junction between SrTiO3 and SrHf0.25Sn0.75O3, pseudomorphic on K0.5Ag0.5NbO3(001) by an ML model of a dielectric-dependent hybrid + spin-orbit coupling (remark: this method failed a lab check) => hole barrier from the first layer into the second 1.01 eV
NiAl (110)/Cu (110) stack, coincidence cell 2 by ML-r2SCAN+rVV10 (remark: this method failed a lab check) => work of separation 3.19 J/m²
R-3m KNdS2(10-14) on R-3m RbSmS2(10-14) by ML-r2SCAN+rVV10 with HSE06 band edges (remark: 4f levels left out) => valence offset (film less substrate) -0.09 eV
PbBa2O3 (I-4), (101) surface plane by ML-r2SCAN+U => ionization potential 3.71 eV
ZnIr3Ba2Ge4 (P-4m2) by ML-r2SCAN => estimated band gap 0.00 eV
Cu2CdSnSe3S (Cm), In on Cd's site, in the growth that favours it most by ML-r2SCAN with HSE06 band edges (remark: further charges may be stable) => formation energy with Fermi level in mid gap 0.07 eV
Nb4ZrHf7O26 (P1), Hf_Zr–Zr_Hf double antisite, charge: 0 by ML-r2SCAN => energy to exchange two nearby atoms -0.08 eV
MoAc3SrPS7 (P-1), (001) surface plane by ML-r2SCAN => surface energy 0.49 J/m²
FeAl3P4Se4 (P3m1) by ML-r2SCAN => shear modulus 17.7 GPa
amorphous Se57Nb19Bi18As6 by ML-r2SCAN+rVV10 (remark: a learned potential made the glass) => formation energy -0.47 eV/atom
ML PdS2 in contact with ZrSiSe by ML-r2SCAN+rVV10 with HSE06 band edges (remark: this method failed a lab check) => electron barrier 0.92 eV
ScZrS3 (P-6c2) by ML-r2SCAN => energy of formation -1.96 eV per atom
InSn2Ba3 (Cmmm) by ML-r2SCAN => bulk modulus 27.7 GPa
Co2AlSi2 (01-11)/AuSn (10-11) stack by ML-r2SCAN+rVV10 (remark: this method failed a lab check) => work of separation 2.13 J/m²
V2GaSi2RuO10 (Pnma) by ML-r2SCAN => mean electron mass 12.7 electron masses
As2SnS (R-3m) by ML-r2SCAN => shear modulus 30.0 GPa